Crystal  Symmetry  System  Method  Remark  Result
monoclinic Sn2BeSe3  Cc, No. 9  Br incorporated on the Se sublattice (BrSe), at the chemical potential limit most favorable to the defect  ML-r2SCAN+rVV10 with HSE06 band edges  further charges may be stable  formation energy (EF = Eg/2) 0.76 eV
monoclinic As4S4 (tetraarsenic tetrasulfide)  P2_1/c, No. 14  H interstitial defect (H_i)  an ML model of the study of a defect (r2SCAN+rVV10, against HSE06's band edges)  further charges may be stable  energy of formation of the defect with the Fermi energy at the gap centre, in the growth limit that favours it 1.54 eV
cubic CsH (cesium hydride)  Fm-3m, No. 225  Na interstitial defect (Na_i), at the chemical potential limit most favorable to the defect  ML-r2SCAN+rVV10 with HSE06 band edges  further charges may be stable  formation energy (EF = Eg/2) 0.13 eV
TiSnO4  Cm  interstitial Br, in the growth that favours it most  ML-r2SCAN with HSE06 band edges  further charges may be stable  formation energy (EF = Eg/2) 6.55 eV
tetragonal In2SiS  I-42d, No. 122  H interstitial defect (H_i)  an ML model of the study of a defect (r2SCAN+rVV10, against HSE06's band edges)  further charges may be stable  energy of formation of the defect with the Fermi energy at the gap centre, in the growth limit that favours it 1.04 eV
Tl2Ta3NbO11  C2221  Tl vacancy, in the growth that favours it most  ML-r2SCAN with HSE06 band edges  further charges may be stable  formation energy (EF = Eg/2) 0.30 eV
orthorhombic ordered Mg0.5Cd0.5S  Pna2_1, No. 33  Cd monovacancy (VCd), at the chemical potential limit most favorable to the defect  ML-r2SCAN+rVV10 with HSE06 band edges  further charges may be stable  formation energy (EF = Eg/2) 2.30 eV
monoclinic PbGe3S4  Pm, No. 6  Ge monovacancy (VGe), at the chemical potential limit most favorable to the defect  ML-r2SCAN+rVV10 with HSE06 band edges  further charges may be stable  formation energy (EF = Eg/2) 0.21 eV